Predictions of a model fitted to DFT (not simulated directly)

YSnNi4In2 intermetallic (space group P-6m2) by ML-r2SCAN → reflectance at 633 nm 52.3 %
Sc3Ru2Cu intermetallic (space group P4/mmm) by ML-r2SCAN → reflectance at 633 nm 47.5 %